Within ML-r2SCAN, quasi-harmonic to first order, Hf3Rh2Os4 (#12) is found to have an average linear CTE at 300 K (r2SCAN) of 6.5 ppm/K. amorphous SiO2-Na2O-ZrO2 (18.2 mol% ZrO2 and 13.6 mol% Na2O, balance SiO2) was studied in ML-r2SCAN+rVV10 (remark: a learned potential made the glass), where its mass density equals 2.79 g/cm3. Within ML-HSE06 + spin-orbit coupling, the CdTe0.75Se0.25–Mg0.4375Hg0.5625Te heterointerface on a (110) CdTe substrate (remark: this method failed a lab check) is found to have a conduction band offset of Hg0.5625Mg0.4375Te with respect to CdSe0.25Te0.75 of -0.01 eV. Within ML-optB86b-vdW, CuScSe (11-2) (#12) is found to have a WF of 3.84 eV.